Machine-learning estimates, not calculations

surrogate r²SCAN+rVV10 run on HfO2 (101) (P4_2/nmc) with a NdMg2 (111) (Fd-3m) overlayer (remark: this method failed a lab check: work of separation) finished: interface separation energy = 1.53 J/m²
surrogate r²SCAN+rVV10 run on ZrRu (100) (Pm-3m) with a Hf2Ge (101) (I4/mcm) overlayer finished: interface separation energy = 4.75 J/m²
surrogate r²SCAN+rVV10 run on Sr2ZnN2 (001) (I4/mmm) with a Ti3AlC (100) (Pm-3m) overlayer (remark: this method failed a lab check: work of separation) finished: interface separation energy = 1.8 J/m²
surrogate r²SCAN+rVV10 run on Fm-3m ScAs(100) on Fm-3m SrS(100) (remark: this method failed a lab check: work of separation) finished: interface separation energy = 0.46 J/m²